Surrogate-model predictions

[ML-estimated HSE06] HfO2 [Pca21], Se on O's site next to Ta on Hf's site (remark: shallow levels aren't counted): transition level above valence band (+1/0) = 4.55 eV
[ML-r²SCAN] 4H-SiC [P63mc], interstitial vanadium diffusion, doubly positive: migration barrier = 3.14 eV